The numbers that follow are not calculations or measurements: all are machine-learned estimates of what the specified method would give. Some random noise has been added.

Result for the Be-on-Si substitution at the interface that SiGe(110) forms with ZrGe2 (C49) (remark: an idealized interface), ML-r2SCAN level, segregation energy (dopant energy at the best interface site minus that inside the semiconductor): -0.2 eV.
Applied to zinc-blende GaAs containing a vacancy left by a missing As atom and Sc occupying one Ga site as nearest neighbours (remark: all defects neutral), ML-HSE06 gives the pair binding energy as about 1.2 eV.
For the Ga-on-Si substitution at the interface of SiGe(001) with an overlayer of YRh2 (remark: an idealized interface), the minimum segregation energy (interface minus semiconductor interior, at the most favourable site) at the ML-r2SCAN level of theory is -0.7 eV.
The ML-r2SCAN number for the interfacial dopant segregation energy of the Au interstitial at the interface of Si(111) with an overlayer of Rh (fcc) (remark: an idealized interface) is about -2.8 eV.
The value we adopt for the ML-HSE06 neutral-pair binding energy of the nearest-neighbour pair of the C_Ge substitutional defect and Na substituting for Ge in Ge (Fd-3m) is about 1.3 eV.
Here the segregation energy per atom (most stable interface position minus a position inside the semiconductor) for interstitial vanadium at the interface that Si(110) forms with Nb3Rh (remark: an idealized interface) is given by ML-r2SCAN as -2.60 eV.
Within the ML-r2SCAN+rVV10 approximation, the relaxed film-substrate work of separation for a film of Mg(0001) on YF3(010) (β-YF3 structure) with 9.9e14 N atoms per square centimetre at the interface (remark: this method failed a lab check: a work of adhesion's change between two substrates) takes the value 0.8 J/m².
The ML-HSE06 functional places the pair binding strength (energy by which the neutral pair lies below its separate neutral constituents) for a pair of adjacent defects in Ge (Fd-3m) comprising an extra Ru atom between lattice sites and the Co-on-Ge substitution at about 2.00 eV.
Q: What is the ML-r2SCAN+rVV10 relaxed interfacial work of separation for an overlayer of W(110) on YAlO3(010) (orthorhombic perovskite structure) with 13.7 atoms of F per square nanometre at the buried interface (remark: this method failed a lab check: a work of adhesion's change between two substrates)? A: about 1.9 J/m².
The ML-HSE06 value of the stepwise interstitial binding energy for a vacancy with four S on neighbouring lattice sites in Ge after capturing a single Ag interstitial (remark: all defects neutral) is 2.22 eV.
The ML-r2SCAN prediction for the dopant segregation energy (best interface site relative to the semiconductor interior, negative if the interface is preferred) of the Ti interstitial at the RhGa/SiGe(110) interface (remark: an idealized interface) is -2.1 eV.
Using ML-r2SCAN, we find that the segregation energy (negative when the best interface site is more stable than a site inside the semiconductor) for the H_i defect at the interface between Zr5Ge3 (Mn5Si3 type) and Si(111) (remark: an idealized interface) is -1.2 eV.
In ML-r2SCAN, the interface segregation energy (referenced to the dopant inside the semiconductor, negative if the best interface site attracts it) associated with a single Zr interstitial placed at the IrSi-on-SiGe(110) interface (remark: an idealized interface) is -2.7 eV.
This section concerns Ca substituting for Si with the Pt_Si substitutional defect as its nearest neighbour in SiGe, ordered as zinc blende (the real alloy is random), whose association energy (energy released on pairing, with all species neutral) in ML-HSE06 is 0.7 eV.
